Rough figures, taken from calculations and perturbed at random

Compound & Symmetry & Case & Functional & Remark & Result \\
\hline
zinc blende indium monophosphide & - & Zn$_{\mathrm{In}}$-C$_{\mathrm{P}}$ associate & approximate HSE06 & C_P–Zn_In(+2) can rearrange into a lower defect; the host may rearrange around C_P–Zn_In(+2) & binding energy (positive if they attract) (C_P(-1) + Zn_In(-1) + 4 h⁺ → C_P–Zn_In(+2)) 0.48 eV \\
molybdenite (molybdenum(IV) sulfide) & P6$_{3}$/mmc, No. 194 & Re$_{\mathrm{Mo}}$-P$_{\mathrm{S}}$ associate & approximate HSE06 & the donor level of Re_Mo is probably too deep & binding energy (positive if they attract) (between neutral defects) 2.09 eV \\
SiC & P63mc & Fe migration by the interstitial mechanism, 4H, charge 0, unpaired electrons: 2 & approximate r²SCAN & - & migration barrier (within the (0 0 1) plane) 2.22 eV \\
GaP (gallium monophosphide) & F-43m, No. 216 & vacancy-assisted diffusion of substitutional S on P sites, zinc-blende, 2- charge state & approximate HSE06 & - & migration barrier (in all three dimensions) 2.95 eV \\
CaF$_{2}$ (calcium difluoride) & Fm-3m, No. 225 & migration of the Ag interstitial, fluorite-type, neutral charge state, unpaired electrons: 1 & approximate r²SCAN & - & migration barrier (in all three dimensions) 0.92 eV \\
monoclinic zirconium oxide & - & H$_{\mathrm{i}}$-Nb$_{\mathrm{Zr}}$ associate & approximate HSE06 & - & transition level above valence band (+1/0) 4.1 eV \\
ordered Hf$_{0.5}$Zr$_{0.5}$O$_{2}$ & Pc, No. 7 & Ta$_{\mathrm{Hf}}$-F$_{\mathrm{O}}$ associate, modeled as an ordered alloy & approximate HSE06 & - & binding energy (positive if they attract) (F_O(+1) + Ta_Hf(+1) → F_O–Ta_Hf(+2)) 0.06 eV \\
SrTiO3 & I4/mcm & Ga migration by the interstitial mechanism, tetragonal, charge +3 & approximate r²SCAN & - & migration barrier (in all three dimensions) 0.01 eV \\
beta-Si3N4 & P63/m & B on Si's site next to Si on N's site & approximate HSE06 & B_Si–Si_N can rearrange into a lower defect & binding energy (positive if they attract) (Fermi level at the valence band's top) 3.77 eV \\
wurtzite gallium mononitride & - & F$_{\mathrm{i}}$-F$_{\mathrm{i}}$ associate & approximate HSE06 & the host may rearrange around F_i–F_i(0); F_i can rearrange into a lower defect & binding energy (positive if they attract) (between neutral defects) 2.08 eV \\
zircon-type hafnium(IV) silicate & - & H$_{\mathrm{i}}$-La$_{\mathrm{Hf}}$ associate & approximate HSE06 & - & binding energy (positive if they attract) (La_Hf(-1) + H_i(-1) → La_Hf–H_i(-2)) 0.2 eV \\
hexagonal boron nitride & - & O$_{\mathrm{N}}$-Be$_{\mathrm{B}}$ associate & approximate HSE06 & at or just beyond a band edge in HSE06 & transition level above valence band (0/-1) 5.91 eV \\
MgO (magnesium monoxide) & Fm-3m, No. 225 & Sc$_{\mathrm{Mg}}$-Na$_{\mathrm{Mg}}$ associate & approximate HSE06 & - & binding energy (positive if they attract) (Fermi level at the conduction band's bottom) 0.19 eV \\
alpha-quartz silicon(IV) oxide & P3$_{2}$21, No. 154 & K$_{\mathrm{i}}$-Al$_{\mathrm{Si}}$ associate & approximate HSE06 & - & binding energy (positive if they attract) (Fermi level at the valence band's top) 0.14 eV \\
B3 aluminium arsenide & - & Te$_{\mathrm{As}}$-C$_{\mathrm{As}}$ associate & approximate HSE06 & - & binding energy (positive if they attract) (Fermi level at the conduction band's bottom) 0.46 eV \\
rutile germanium oxide & P4$_{2}$/mnm, No. 136 & H$_{\mathrm{i}}$-H$_{\mathrm{i}}$ associate & approximate HSE06 & - & binding energy (positive if they attract) (Fermi level at the conduction band's bottom) -0.18 eV \\